Properties predicted by machine learning for real and hypothetical materials (not simulated directly)

When LaBiO₃ (P2₁/m, #11) is calculated with ML-r2SCAN meta-GGA (remark: without LO-TO splitting), the highest Γ-point phonon frequency is 581 cm-1.

When Ti8CuC3N4 (P4332) is calculated with ML-r2SCAN meta-GGA, the bulk modulus K is 239 GPa.

We ran ML-r2SCAN with hybrid band edges on Sc₀.₇Hf₀.₃O₁.₆₅/1L MoTe₂ (remark: a learned potential made the glass; this method failed a lab check) and found that its conduction band lineup (Sc₀.₇Hf₀.₃O₁.₆₅ measured from MoTe₂) is 2.15 eV.

We ran ML-r2SCAN meta-GGA on the (10-10) facet of Fe₅Si₃B (P6₃/mcm, #193) and found that its DFT-r2SCAN adsorption energy of atomic hydrogen is -0.51 eV.

We ran ML-r2SCAN meta-GGA on the (100) surface of Na3InS3 (P21/c) and found that its surface energy σ is 0.30 J m-2.

When the AlAs₀.₈₇₅Sb₀.₁₂₅/Hg₀.₂₅Cd₀.₇₅S₀.₉₃₇₅Se₀.₀₆₂₅ heterojunction on InP(001) is calculated with ML-HSE06 + spin-orbit coupling (remark: this method failed a lab check), the conduction band lineup (Hg₀.₂₅Cd₀.₇₅S₀.₉₃₇₅Se₀.₀₆₂₅ measured from AlAs₀.₈₇₅Sb₀.₁₂₅) is -0.98 eV.

We ran ML-r2SCAN with hybrid band edges on Ca₀.₉Al₀.₁O₁.₀₅/4H-SiC (remark: a learned potential made the glass; this method failed a lab check) and found that its conduction band lineup (Ca₀.₉Al₀.₁O₁.₀₅ measured from 4H-SiC) is -0.38 eV.

When the (100) facet of Ta₂O₅ (C2/c, #15) (from the bulk band edges) is calculated with ML-HSE06 hybrid DFT, the valence band maximum below the vacuum level is 8.92 eV.